# Machine-learning estimates for known or invented materials

We ran ML-r2SCAN on largely disordered AlPd on amorphous Al2O3 with 2 O/nm² between them (remark: a learned potential made the glass; this method failed a lab check) and found that its EWF is 4.3 eV.